These calculated values have been blurred a little, so none is exact

formula; system; theory; remark; binding energy (positive if they attract) (Lu_Hf(0) + F_i(+1) → Lu_Hf–F_i(+1)) [eV]
m-HfO2; interstitial F complexed with Lu at the Hf position; approximate HSE06; "Lu_Hf–F_i(+1) can rearrange into a lower defect; the host may rearrange around Lu_Hf–F_i(+1); a lower state of Lu_Hf–F_i(+1) may be missing; Lu_Hf–F_i can rearrange into a lower defect; F_i(+1) can rearrange into a lower defect; F_i can rearrange into a lower defect"; 0.98